Machine-learning estimates, not calculations

According to surrogate hybrid DFT (HSE06), K on Ga's site next to Sc on In's site in CuAu-I ordered InGaAs2 [P-4m2] (an ordered alloy) (remark: shallow levels aren't counted) has an acceptor level (1-/0) above Ev of 0.34 eV.
At the ML-estimated hybrid DFT (HSE06) level, Sc on Ga's site next to interstitial O in β-Ga2O3 [C2/m] (remark: shallow levels aren't counted) shows a donor level (0/1+) above Ev of 1.38 eV.
According to ML-hybrid DFT (HSE06), As on P's site next to interstitial C in zinc-blende GaP [F-43m] (remark: shallow levels aren't counted) has a double acceptor level (2-/1-) above Ev of 1.78 eV.
At the ML-hybrid DFT (HSE06) level, a defect pair of chlorine in an interstitial position and titanium at the hafnium position in HfO4Si [I41/amd] (remark: shallow levels aren't counted) shows a triple acceptor level (3-/2-) above Ev of 6.56 eV.
At the ML-hybrid DFT (HSE06) level, a defect pair of chlorine in an interstitial position and a substitutional silicon impurity in C [Fd-3m] (remark: shallow levels aren't counted) shows an acceptor level (1-/0) above Ev of 4.19 eV.
At the ML-estimated hybrid DFT (HSE06) level, F on Si's site next to interstitial F in diamond cubic Si [Fd-3m] (remark: shallow levels aren't counted) shows a donor level (0/1+) above Ev of 0.72 eV.
According to ML-hybrid DFT (HSE06), Te on O's site next to interstitial O in monoclinic HfO2 [P21/c] (remark: shallow levels aren't counted) has a transition level (2-/0) above Ev of 3.14 eV.
According to ML-predicted hybrid DFT (HSE06), Cu on In's site next to interstitial N in bixbyite In2O3 [Ia-3] (remark: shallow levels aren't counted) has an acceptor level (1-/0) above Ev of 2.3 eV.
At the estimated hybrid DFT (HSE06) level, a defect pair of the oxygen self-interstitial and a vacant aluminum site in alpha-Al2O3 [R-3c] (remark: shallow levels aren't counted) shows a donor level (0/1+) above Ev of 1.24 eV.
According to ML-estimated hybrid DFT (HSE06), a defect pair of vanadium in an interstitial position and strontium at the silicon position in 4H-CSi [P63mc] (remark: shallow levels aren't counted) has a donor level (0/1+) above Ev of 1.55 eV.
According to ML-predicted hybrid DFT (HSE06), O on N's site next to Si on N's site in wurtzite GaN [P63mc] (remark: shallow levels aren't counted) has a donor level (0/1+) above Ev of 1.08 eV.
According to ML-hybrid DFT (HSE06), a defect pair of zirconium at the gallium position and barium at the gallium position in InGaZnO4 (indium gallium zinc oxide) [P2/m] (an ordered alloy) (remark: shallow levels aren't counted) has a double donor level (1+/2+) above Ev of 0.5 eV.
According to estimated hybrid DFT (HSE06), a defect pair of beryllium at the silicon position and barium at the silicon position in low quartz (O2Si) (remark: shallow levels aren't counted) has a double acceptor level (2-/1-) above Ev of 3.65 eV.
At the ML-estimated hybrid DFT (HSE06) level, Mo on La's site next to interstitial Cu in hexagonal La2O3 [P-3m1] (remark: shallow levels aren't counted) shows a double donor level (1+/2+) above Ev of 3.72 eV.
At the ML-hybrid DFT (HSE06) level, a defect pair of the arsenic self-interstitial and lithium at the gallium position in zinc-blende AsGa [F-43m] (remark: shallow levels aren't counted) shows an acceptor level (1-/0) above Ev of 0.67 eV.
At the ML-hybrid DFT (HSE06) level, a vacancy of B next to interstitial Na in cubic BAs [F-43m] (remark: shallow levels aren't counted) shows a double acceptor level (2-/1-) above Ev of 0.86 eV.
At the ML-estimated hybrid DFT (HSE06) level, a defect pair of fluorine at the oxygen position and calcium at the hafnium position in ordered Hf0.5Zr0.5O2 [Pc] (an ordered alloy) (remark: shallow levels aren't counted) shows a transition level (1-/1+) above Ev of 1 eV.
According to ML-estimated hybrid DFT (HSE06), a defect pair of scandium at the aluminum position and silver at the aluminum position in 2H-AlN (remark: shallow levels aren't counted) has a double acceptor level (2-/1-) above Ev of 2.22 eV.
At the estimated hybrid DFT (HSE06) level, a defect pair of sulfur at the arsenic position and barium at the aluminum position in zinc-blende AlAs (remark: shallow levels aren't counted) shows a double donor level (1+/2+) above Ev of 0.09 eV.
At the ML-hybrid DFT (HSE06) level, a defect pair of hydrogen in an interstitial position and silver at the molybdenum position in 2H-MoS2 (remark: shallow levels aren't counted) shows a double acceptor level (2-/1-) above Ev of 1.04 eV.
At the estimated hybrid DFT (HSE06) level, a defect pair of beryllium in an interstitial position and a vacant oxygen site in cuprite (Cu2O) (remark: shallow levels aren't counted) shows a donor level (0/1+) above Ev of 1.39 eV.
At the surrogate hybrid DFT (HSE06) level, a defect pair of indium at the zirconium position and calcium at the zirconium position in m-O2Zr (remark: shallow levels aren't counted) shows an acceptor level (1-/0) above Ev of 0.84 eV.
According to ML-predicted hybrid DFT (HSE06), Te on O's site next to interstitial C in Si2N2O [Cmc21] (remark: shallow levels aren't counted) has a donor level (0/1+) above Ev of 2.3 eV.
At the ML-estimated hybrid DFT (HSE06) level, a defect pair of scandium at the titanium position and indium at the titanium position in anatase (O2Ti) (remark: shallow levels aren't counted) shows a donor level (0/1+) above Ev of 0.69 eV.
At the ML-estimated hybrid DFT (HSE06) level, a defect pair of carbon at the tin position and carbon at the tin position in alpha-OSn [P4/nmm] (remark: shallow levels aren't counted) shows a transition level (2+/4+) above Ev of 0.02 eV.
According to surrogate hybrid DFT (HSE06), N on O's site next to a vacancy of Be in wurtzite BeO [P63mc] (remark: shallow levels aren't counted) has an acceptor level (1-/0) above Ev of 2.65 eV.
At the ML-predicted hybrid DFT (HSE06) level, a defect pair of carbon in an interstitial position and tantalum at the cadmium position in sphalerite-type CdTe (remark: shallow levels aren't counted) shows a transition level (1+/3+) above Ev of 0.03 eV.
According to surrogate hybrid DFT (HSE06), a defect pair of sodium at the tin position and aluminum at the tin position in rutile O2Sn (remark: shallow levels aren't counted) has a transition level (4-/3-) above Ev of 2.56 eV.